Machine-learning estimates, not calculations

A P-for-Zn substitution neighboring the Cr interstitial in InGaZnO4 [P2/m] (ordered alloy structure) was studied in surrogate HSE06, where its binding energy E_b (positive means attraction) for neutral defects equals 0.98 eV.
A B-for-Hf substitution neighboring a C-for-O substitution in monoclinic HfO2 [P21/c] was studied in surrogate HSE06, where its binding energy E_b (positive means attraction) for B_Hf (q = -1) + C_O (q = +2) → (B_Hf–C_O) (q = +1) equals 3.84 eV.
Al on Hf's site next to Ge on Zr's site in HfZrO4 [Pc] (an ordered alloy) was studied in estimated HSE06, where its binding energy E_b (positive means attraction) for Al_Hf (q = -1) + Ge_Zr (q = -2) → (Al_Hf–Ge_Zr) (q = -3) equals 0.08 eV.
Within estimated HSE06, B on Zn's site next to Ta on Zn's site in wurtzite ZnO [P63mc] is found to have a binding energy E_b (positive means attraction) for B_Zn (q = +1) + Ta_Zn (q = +2) → (B_Zn–Ta_Zn) (q = +3) of -0.52 eV.
An As-for-O substitution neighboring the F interstitial in beta-Ga2O3 [C2/m] was studied in ML-predicted HSE06, where its binding energy E_b (positive means attraction) for neutral defects equals 2.32 eV.
A C-for-O substitution neighboring an In-for-Y substitution in cubic Y2O3 [Ia-3] was studied in ML-estimated HSE06, where its binding energy E_b (positive means attraction) for C_O (q = 0) + In_Y (q = 0) → (C_O–In_Y) (q = 0) equals 0.93 eV.
Within estimated HSE06, a Fe-for-In substitution neighboring interstitial O in bixbyite In2O3 is found to have a binding energy E_b (positive means attraction) for E_F at midgap of 0.39 eV.
A Sn-for-C substitution neighboring the F interstitial in 4H-SiC [P63mc] was studied in ML-predicted HSE06, where its binding energy E_b (positive means attraction) for neutral defects equals 1.88 eV.
Within estimated HSE06, a C-for-Ge substitution neighboring a Si-for-O substitution in rutile GeO2 [P42/mnm] is found to have a binding energy E_b (positive means attraction) for C_Ge (q = 0) + Si_O (q = +4) → (C_Ge–Si_O) (q = +4) of 3.31 eV.
Within estimated HSE06, Cl on N's site next to interstitial Na in wurtzite AlN [P63mc] is found to have a binding energy E_b (positive means attraction) for E_F at midgap of -0.98 eV.
Within ML-predicted HSE06, a Cd-for-Zn substitution neighboring a Sc-for-Zn substitution in zinc-blende ZnS [F-43m] is found to have a binding energy E_b (positive means attraction) for E_F at the VBM of 0.01 eV.
Within ML-predicted HSE06, a Fe-for-Ti substitution neighboring the N interstitial in tetragonal SrTiO3 is found to have a binding energy E_b (positive means attraction) for Fe_Ti (q = 0) + N_i (q = +2) → (Fe_Ti–N_i) (q = +2) of 0.37 eV.
A Zr-for-Si substitution neighboring the vanadium interstitial in β-Si3N4 was studied in ML-estimated HSE06, where its binding energy E_b (positive means attraction) for neutral defects equals 1.11 eV.
Within surrogate HSE06, an O-for-P substitution neighboring the O interstitial in 3C-GaP is found to have a binding energy E_b (positive means attraction) for O_P (q = +1) + O_i (q = 0) → (O_P–O_i) (q = +1) of 0.86 eV.
A F-for-N substitution neighboring a La-for-Ga substitution in wurtzite GaN [P63mc] was studied in ML-predicted HSE06, where its binding energy E_b (positive means attraction) for F_N (q = 0) + La_Ga (q = 0) → (F_N–La_Ga) (q = 0) equals 1.1 eV.
A F-for-N substitution neighboring the Cu interstitial in BN [F-43m] was studied in ML-predicted HSE06, where its binding energy E_b (positive means attraction) for F_N (q = 0) + Cu_i (q = +1) → (F_N–Cu_i) (q = +1) equals 1.91 eV.
A Ge-for-Mg substitution neighboring a Na-for-Mg substitution in rock-salt MgO was studied in surrogate HSE06, where its binding energy E_b (positive means attraction) for Ge_Mg (q = -1) + Na_Mg (q = -1) → (Ge_Mg–Na_Mg) (q = -2) equals -0.28 eV.
Substitutional Ag neighboring the F interstitial in c-Si was studied in ML-estimated HSE06, where its binding energy E_b (positive means attraction) for Ag_Si (q = 0) + F_i (q = +1) → (Ag_Si–F_i) (q = +1) equals 0.76 eV.
A Mg-for-Si substitution neighboring a Ge vacancy defect in zinc-blende Si0.5Ge0.5 [F-43m] (ordered alloy structure) was studied in ML-HSE06, where its binding energy E_b (positive means attraction) for neutral defects equals 1.91 eV.
A Sn-for-Si substitution neighboring a Si vacancy defect in low quartz (SiO2) was studied in ML-estimated HSE06, where its binding energy E_b (positive means attraction) for neutral defects equals 1.53 eV.
Within ML-estimated HSE06, a Ni-for-La substitution neighboring the K interstitial in hexagonal La2O3 [P-3m1] is found to have a binding energy E_b (positive means attraction) for Ni_La (q = -3) + K_i (q = +1) → (Ni_La–K_i) (q = -2) of 1.14 eV.
Within surrogate HSE06, As on O's site next to interstitial Li in rutile SnO2 [P42/mnm] is found to have a binding energy E_b (positive means attraction) for As_O (q = +5) + Li_i (q = +1) → (As_O–Li_i) (q = +6) of -1.21 eV.
Within ML-predicted HSE06, a S-for-O substitution neighboring a Ti-for-Zr substitution in monoclinic ZrO2 is found to have a binding energy E_b (positive means attraction) for S_O (q = 0) + Ti_Zr (q = 0) → (S_O–Ti_Zr) (q = 0) of 0.64 eV.
As on O's site next to Li on Be's site in wurtzite BeO [P63mc] was studied in estimated HSE06, where its binding energy E_b (positive means attraction) for As_O (q = -1) + Li_Be (q = -1) → (As_O–Li_Be) (q = -2) equals -0.9 eV.